Properties predicted by machine learning for known or invented materials (not simulated directly)

ML-r²SCAN+rVV10 with HSE06 band edges gives a hexagonal GaN (0001)A/RbSmSe$_{2}$ (10$\bar{1}$4) junction, fit 2 (remark: 4f levels left out) a valence-band offset (GaN minus RbSmSe$_{2}$) of -0.9 eV.
ML-r²SCAN+rVV10 with HSE06 band edges gives I4/mmm Nd2O2Te(103) on Immm Rb2PtS2(011) (remark: 4f levels left out) a valence-band offset (Nd$_{2}$O$_{2}$Te minus Rb$_{2}$PtS$_{2}$) of 0.5 eV.
ML-r²SCAN+rVV10 with HSE06 band edges predicts that P63/mmc InSe(0001) on I-42d AgGaS2(101) has a valence-band offset (InSe minus AgGaS$_{2}$) of 0.2 eV.
ML-r²SCAN+rVV10 with HSE06 band edges gives a GdInO$_{3}$ (10$\bar{1}$0)/BaSnO$_{3}$ (100) junction (remark: 4f levels left out) a valence-band offset (GdInO$_{3}$ minus BaSnO$_{3}$) of 0.2 eV.
ML-r²SCAN+rVV10 with HSE06 band edges predicts that Fdd2 Ag2O3(010) on P213 RuSi(110) has a valence-band offset (Ag$_{2}$O$_{3}$ minus RuSi) of -1.4 eV.
ML-r²SCAN+rVV10 with HSE06 band edges gives a rhombohedral Ga$_{2}$O$_{3}$ (01$\bar{1}$2)/CoAl$_{2}$O$_{4}$ (100) junction a valence-band offset (Ga$_{2}$O$_{3}$ minus CoAl$_{2}$O$_{4}$) of -1.6 eV.
ML-r²SCAN+rVV10 with HSE06 band edges predicts that a Ba$_{5}$Ta$_{4}$O$_{15}$ (0001)/SnSb$_{2}$Te$_{4}$ (0001) junction has a valence-band offset (Ba$_{5}$Ta$_{4}$O$_{15}$ minus SnSb$_{2}$Te$_{4}$) of -1.6 eV.
ML-r²SCAN+rVV10 with HSE06 band edges predicts that a Na$_{2}$PtO$_{2}$ (011)/MgF$_{2}$ (100) junction has a valence-band offset (Na$_{2}$PtO$_{2}$ minus MgF$_{2}$) of 6.6 eV.